ML estimates for known or invented materials:

Calculations on orthorhombic NaRh₂O₄ (space group Pmmn, #59) with ML-r2SCAN meta-GGA yield an energy of formation of -1.14 eV per atom.